The numbers that follow are not calculations or measurements: all are machine-learned estimates of what the specified method would give. Some random noise has been added.

According to ML-predicted r2SCAN, the dopant segregation energy (positive if the dopant prefers the semiconductor interior to every interface site) for Ge substituting for Si at the plane of contact between ScNiGa2 and Si(001) (remark: an idealized interface) equals about -0.1 eV.
Result for a single Mg atom replacing Si at the interface of Si(110) with an overlayer of La (remark: an idealized interface), ML-predicted r2SCAN level, dopant segregation energy: -2.8 eV.
In the case of an extra S atom between lattice sites placed at the TiAl2 (relaxed from COD 1528043)-on-Si(001) interface (remark: an idealized interface), the segregation energy (dopant energy at the best interface site minus that inside the semiconductor) from ML-predicted r2SCAN is -2.4 eV.
For substitutional Te on the Ge site at the plane of contact between Ir2Si and Ge(111) (remark: an idealized interface), the segregation energy (final minus initial energy as the dopant leaves the semiconductor interior for the best interface site) at the ML-predicted r2SCAN level of theory is -2.8 eV.
ML-predicted r2SCAN puts the segregation energy (negative when the best interface site is more stable than a site inside the semiconductor) for an extra Cu atom between lattice sites sitting between the NbAu2 film and the Si(001) surface (remark: an idealized interface) at -1.4 eV.
Based on ML-predicted r2SCAN, the segregation energy (minimum dopant energy over interface sites minus its energy within the semiconductor) for P occupying one Si site at the interface between Yb and Si(110) (remark: an idealized interface) is estimated at -1.12 eV.
When an extra W atom between lattice sites at the Si(111) face beneath a layer of Sc5Si3 (Mn5Si3 type) (remark: an idealized interface) is treated with ML-predicted r2SCAN, the bulk-to-interface segregation energy is -3.0 eV.
Result for interstitial Na at the boundary between SiGe(001) and a film of Hf5Ga3 (relaxed from COD 1523286) (remark: an idealized interface), ML-predicted r2SCAN level, segregation energy per dopant atom: -1.35 eV.
The ML-predicted r2SCAN result for the dopant segregation energy of Sb at a site normally held by Si placed at the ZrVSi-on-Si(110) interface (remark: an idealized interface) is about -0.86 eV.
Method: ML-predicted r2SCAN; property: bulk-to-interface segregation energy; structure: Zn occupying one Si site at the Si(111) face beneath a layer of Pd (remark: an idealized interface); value: -1.4 eV.
With the ML-predicted r2SCAN functional, the bulk-to-interface transfer energy (dopant energy at the best interface site minus that in the semiconductor) for the Zn_i defect located at the Si(111)/Ca2N boundary (remark: an idealized interface) works out to about -2.1 eV.
The ML-predicted r2SCAN data give the interface segregation energy for an interstitial Pt atom at the interface that Ge(111) forms with Pd2Ge (remark: an idealized interface) as -1.95 eV.
The ML-predicted r2SCAN prediction for the interface segregation energy of the Al_Si substitutional defect at the interface of Pt3Sn on Si(001) (remark: an idealized interface) is -2.24 eV.
If you need the interfacial dopant segregation energy for the vanadium interstitial at the Ge(001) face beneath a layer of CaSi (remark: an idealized interface), ML-predicted r2SCAN gives -2.83 eV.
Checked the ML-predicted r2SCAN segregation energy (minimum dopant energy over interface sites minus its energy within the semiconductor) for an interstitial Zn atom at the boundary between Si(001) and a film of Sc3Si5 (remark: an idealized interface) and got -2.1 eV.
As for FeGe on Ge(001) with the Be-on-Ge substitution at the interface (remark: an idealized interface), the segregation energy per atom (most stable interface position minus a position inside the semiconductor) with ML-predicted r2SCAN comes out at about -1.1 eV.
If you need the interfacial dopant segregation energy for Ga occupying one Si site where Lu (hcp) meets SiGe(110) (remark: an idealized interface), ML-predicted r2SCAN gives about -1.01 eV.
Within the ML-predicted r2SCAN approximation, the bulk-to-interface segregation energy for the B_i defect sitting between the HfRu film and the Si(001) surface (remark: an idealized interface) takes the value -2.95 eV.
